crystal	space group	case	method	remark	result
amorphous Si46Ba28Al26 oxide	-	-	ML-r2SCAN	a learned potential made the glass	DC dielectric constant 8.3
As2 O8 Pt1 Sr1	C2/m	-	ML-r²SCAN, without spin-orbit coupling, over all directions	-	average electron effective mass 1.57 m₀
O12 Sc2 Te3	Pbcn	-	ML-r²SCAN+U	-	B$_0$ 83 GPa
ordered K$_{0.5}$Li$_{0.5}$GaH$_4$	R-3	-	ML-HSE06	-	predicted E$_{gap}$ 6.19 eV
niobium	-	dilute Au impurity	ML-r2SCAN	-	heat of solution with respect to the pure elemental solute -0.66 eV
Ag1 S2 Sc1	P-3m1	-	ML-r²SCAN+rVV10	-	B$_0$ 82 GPa
Al host with H solute at T = 550 K	-	-	ML-r2SCAN	-	GB segregation free energy -0.20 eV
Ag3 As3 O14 P2	P2$_1$/c	-	ML-HSE06	-	predicted E$_{gap}$ 2.85 eV